- GaAs0.125Sb0.875/CdS0.625Se0.375 on InAs(110): ML-HSE06 + SOC (remark: this method failed a lab check) ΔE$_{v}$ (first layer relative to the second layer) 1.67 eV
- CdTe/Zn$_{0.25}$Cd$_{0.4375}$Mg$_{0.3125}$Se heterojunction on Zn$_{0.5}$Mg$_{0.5}$Se(001): ML-HSE06 + SOC (remark: this method failed a lab check) ΔE$_{v}$ (first layer relative to the second layer) 1.45 eV
- InGaP (In fraction 0.875)/GaAsSb (Sb fraction 0.625) heterojunction on GaAs(001): ML-HSE06 + SOC (remark: this method failed a lab check) ΔE$_{v}$ (first layer relative to the second layer) -1.10 eV
- ZnCdSe (Zn fraction 0.375)/ZnSeTe (Te fraction 0.5625) heterojunction on InP(110): ML-HSE06 + SOC (remark: this method failed a lab check) ΔE$_{v}$ (first layer relative to the second layer) -0.54 eV